Q: What does ML-r2SCAN with HSE06 band edges give for Si(110) covered by ScAs, with Pt segregation (remark: this method failed a lab check)?
A: The barrier height Φ_Bn is 0.58 eV.

Q: What does ML-r2SCAN with HSE06 band edges give for Si(110) covered by Rh2P, with Mo segregation (remark: this method failed a lab check)?
A: The barrier height Φ_Bn is 0.54 eV.

Q: What does ML-r2SCAN with HSE06 band edges give for GaAs(100) covered by Zr3In (remark: this method failed a lab check)?
A: The barrier height Φ_Bn is 0.42 eV.

Task: estimate the ML-r2SCAN with HSE06 band edges result for Si(100) covered by Hf2Pd, with Sb segregation (remark: this method failed a lab check).
Answer: barrier height Φ_Bn 0.26 eV

Q: What does ML-r2SCAN with HSE06 band edges give for Si(100) covered by Cu3Se2, with P segregation (remark: this method failed a lab check)?
A: The barrier height Φ_Bn is 0.34 eV.

Q: What does ML-r2SCAN with HSE06 band edges give for 3C-SiC(100) covered by HfNi2Ga (remark: this method failed a lab check)?
A: The barrier height Φ_Bn is 0.61 eV.

Task: estimate the ML-r2SCAN with HSE06 band edges result for MoPt2Si3 on GaN(000-1) (remark: this method failed a lab check).
Answer: barrier height Φ_Bn 0.65 eV

Q: What does ML-r2SCAN with HSE06 band edges give for MoNi3 on 6H-SiC(0001) (remark: this method failed a lab check)?
A: The barrier height Φ_Bn is 1.27 eV.